## junction between CdxMg1−xS (x = 0.0625) and ZnxMg1−xSe (x = 0.75) grown on Si0.25Ge0.75(001)
ML-HSE06 + SOC results
remark: this method failed a lab check
CBM of Zn0.75Mg0.25Se relative to Cd0.0625Mg0.9375S: -0.37 eV

## AlAs0.625P0.375/In0.625Ga0.375As0.25P0.75 on GaAs(001)
ML-HSE06 + SOC results
remark: this method failed a lab check
CBM of In0.625Ga0.375As0.25P0.75 relative to AlAs0.625P0.375: -0.06 eV